Estimated by a model fitted to DFT

Within ML-predicted HSE06, B substituting for Ga next to an extra, interstitial N atom in zinc-blende GaAs (F-43m) is found to have a neutral complex dissociation energy of 0.66 eV.
Within ML-estimated HSE06, a complex of an I atom occupying an O site and Zn substituting for Si in sinoite (Si2N2O) is found to have a binding energy with pair and constituents neutral of 6.54 eV.
The 1NN complex of As occupying one N site with P on the N sublattice in w-AlN was studied in estimated HSE06, where its association energy for As_N(0) + P_N(0) → As_N–P_N(0) equals 0 eV.
Within ML-HSE06, F on S's site next to Mn on Mo's site in molybdenite (MoS2) (P63/mmc) (remark: shallow levels aren't counted) is found to have an energy of the 0/-1 transition above the valence band top of 1.15 eV.
Within ML-HSE06, Cr at an interstitial site in the first coordination shell of H at an interstitial site in diamond cubic Si (Fd-3m) is found to have a charge-neutral pair binding energy of 2.1 eV.
A missing indium atom paired with an oxygen interstitial in cubic In2O3 was studied in ML-HSE06, where its complex binding energy for total charge +2 equals 1.84 eV.
Interstitial tantalum diffusion in ZnSe (F-43m) (zinc-blende, charge +1) was studied in estimated HSE06, where its activation energy for migration equals 1.22 eV.
The Lu interstitial carrying total charge +3 in SrTiO3 (tetragonal) was studied in ML-predicted r2SCAN, where its migration barrier equals 1.86 eV.
The Cu_i defect and substitutional Sr on the Si site side by side in α-quartz SiO2 was studied in ML-predicted HSE06 (remark: shallow levels aren't counted), where its ε(-1/-3) above the valence band maximum equals 7.44 eV.
The interstitial Pt atom in the 0 charge state in fluorite CaF2 was studied in estimated r2SCAN, where its migration barrier equals 1.01 eV.
Within ML-predicted r2SCAN, As interstitial in charge state +3 in θ-Al2O3 is found to have a rate-limiting migration barrier of 1.08 eV.
The nearest-neighbour configuration of Si at a site normally held by Ga and a single Fe interstitial in InGaZnO4 (P2/m) (an ordered alloy) was studied in ML-estimated HSE06 (remark: shallow levels aren't counted), where its (+3/+2) level measured from the valence band maximum equals 1.31 eV.
Within ML-estimated HSE06, the Re-on-Zn substitution immediately neighbouring C on the S sublattice in zinc-blende ZnS (F-43m) (remark: shallow levels aren't counted) is found to have a ε(+2/+1) above the valence band maximum of 0.14 eV.
Within estimated HSE06, a nearest-neighbor pair of K replacing a C atom and substitutional Ga on the C sublattice in β-SiC is found to have a binding energy (positive if they attract) (Ga_C(0) + K_C(+2) → Ga_C–K_C(+2)) of 1.66 eV.
The +3 state of Cl(P) diffusing via V(P) in InP (F-43m) (zinc-blende) was studied in surrogate r2SCAN, where its kinetic barrier to long-range diffusion equals 2.22 eV.
Within ML-predicted HSE06, Zn on Ga's site next to interstitial Na in β-Ga2O3 (remark: shallow levels aren't counted) is found to have an energy of the +2/+1 transition above the valence band top of 0.35 eV.
The nearest-neighbour pair of the As interstitial and Zn occupying one Al site in zinc-blende AlAs (F-43m) was studied in estimated HSE06, where its pair binding energy at total charge -1 equals 0.25 eV.
Within ML-predicted HSE06, Ag on Hf's site next to Y on Hf's site in monoclinic HfO2 (P21/c) is found to have a E_B (neutral) of 0.86 eV.
Within ML-estimated HSE06, a La atom occupying a Si site beside Hf replacing a Si atom in β-Si3N4 (P63/m) is found to have a defect-pair binding energy for Hf_Si(0) + La_Si(+1) → Hf_Si–La_Si(+1) of 0.51 eV.
Within surrogate HSE06, a nearest-neighbor pair of molybdenum in place of one zirconium atom and indium replacing a zirconium atom in monoclinic ZrO2 (P21/c) is found to have a binding energy, neutral complex from neutral partners of 2.98 eV.
Substitutional S on the Se site and the Cd_W substitutional defect side by side in 2H-WSe2 was studied in estimated HSE06, where its binding energy (positive if they attract) (Cd_W(-3) + S_Se(0) → Cd_W–S_Se(-3)) equals 0.14 eV.
P_i in charge state 0 in zinc-blende GaSb was studied in ML-HSE06, where its migration energy equals 0.6 eV.
Within ML-predicted HSE06, a complex of the Cr_i defect and Si occupying one Ge site at nearest-neighbour separation in rutile GeO2 (P42/mnm) is found to have a binding energy for E_F pinned at the conduction band's bottom of 0.21 eV.
Li on the Hf sublattice with C on the O sublattice as its nearest neighbour in Hf0.5Zr0.5O2 in hafnia's polar orthorhombic form, with Hf and Zr in alternate (001) planes was studied in ML-HSE06, where its fixed-charge binding energy for C_O(+2) + Li_Hf(-3) → C_O–Li_Hf(-1) equals 2.34 eV.
Bismuth migration by the interstitial mechanism in SiGe (F-43m) (ordered zinc-blende, charge +1) was studied in ML-estimated HSE06, where its rate-limiting migration barrier equals 1.47 eV.
Diffusing Nb interstitials in the +1 charge state in GaN (P63mc) (wurtzite) was studied in ML-estimated HSE06, where its migration enthalpy equals 1.54 eV.
B substituting for Ge paired with C at an interstitial site at nearest-neighbour distance in germanium was studied in ML-estimated HSE06, where its Fermi-level-dependent binding energy at the conduction band's bottom equals 0.86 eV.
Si_N–V_N pair in TaN (WC-type) was studied in surrogate r2SCAN, where its migration barrier equals 5.37 eV.
The Nb_W-Ta_W complex in 2H-WS2 (P63/mmc) was studied in ML-estimated HSE06, where its pair binding energy (Nb_W(-1) + Ta_W(-1) → Nb_W–Ta_W(-2)) equals -0.67 eV.
Within estimated r2SCAN, Be atom at an interstitial site with charge +2 in YF3 (orthorhombic) is found to have a migration barrier of 0.97 eV.
The interstitial Sb atom, q = -1 in LaAlO3 (R-3c) (rhombohedral) was studied in ML-estimated HSE06, where its migration barrier equals 0.9 eV.
Within surrogate r2SCAN, the H interstitial carrying total charge +1 in BAs (zinc-blende) is found to have an energy barrier for diffusion (excluding formation) of 0.59 eV.